ML estimates for materials that may not exist (not first-principles results):

At the ML-r2SCAN+rVV10 level, MgH2S4O14 [P21/c] shows a bulk modulus K of 25 GPa.
At the ML model of a dielectric-dependent hybrid with spin–orbit coupling level, the KSb0.75Ta0.25O3/SrZrO3 heterojunction, coherently strained to (001)-oriented Ba0.5Pb0.5Sn0.5Ti0.5O3 (remark: this method failed a lab check) shows a conduction-band offset (SrZrO3 minus KTa0.25Sb0.75O3) of 3.2 eV.
According to ML-r2SCAN+D3, non-crystalline Ge0.18As0.18Te0.08Se0.56 (remark: a learned potential made the glass) has a predicted Eg (without band tails) of 1.6 eV.
According to ML-r2SCAN+rVV10 with HSE06 band edges, cubic ZnS(110) with an InSe(0001) (P63/mmc) overlayer has a valence-band offset (InSe minus ZnS) of 1.0 eV.